Output of a DFT surrogate for real and hypothetical materials (not simulated directly)

SrPbSi2O6 in Amm2 by ML-r²SCAN -> energy separation between the two lowest conduction bands 1.05 eV
B15H7NO3 in P2_1 by ML-r2SCAN+rVV10 -> energy separation between the two lowest conduction bands 0.02 eV
K2Li14Ge3O14 in Immm by ML-r²SCAN -> energy separation between the two lowest conduction bands 1.24 eV
CsSmNbO4 in R-3m by ML-r²SCAN -> energy separation between the two lowest conduction bands 0.13 eV
TaCl4H in I-4 by ML-r2SCAN+rVV10 -> energy separation between the two lowest conduction bands 0.07 eV
Cs4SnPbSe2S2 in P-1 by ML-r2SCAN+rVV10 -> energy separation between the two lowest conduction bands 0.31 eV
NaNpSbO6 in P312 by ML-r²SCAN -> energy separation between the two lowest conduction bands 0.31 eV
Ba3UO6 in I-4 by ML-r²SCAN -> energy separation between the two lowest conduction bands 0.27 eV
Bi3Mg2Nb3O14 in R-3m by ML-r²SCAN -> energy separation between the two lowest conduction bands 0.13 eV
In9SiGeP2N7 in F-43m by ML-r2SCAN+rVV10 -> energy separation between the two lowest conduction bands 1.66 eV
H7C4N5ClO5 in C2 by ML-r2SCAN+rVV10 -> energy separation between the two lowest conduction bands 0.16 eV
Gd3Au3Sb4 in I-43d by ML-r2SCAN+rVV10 -> energy separation between the two lowest conduction bands 0.04 eV
RbPaTlVCl12 in P-1 by ML-r2SCAN+rVV10 -> energy separation between the two lowest conduction bands 0.18 eV
NbSb2S4NO12 in P-1 by ML-r²SCAN -> energy separation between the two lowest conduction bands 0.12 eV
C2H6N2O in P2_12_12_1 by ML-r2SCAN+rVV10 -> energy separation between the two lowest conduction bands 0.00 eV
FeIr(BO3)2 in R-3 by ML-r²SCAN -> energy separation between the two lowest conduction bands 0.09 eV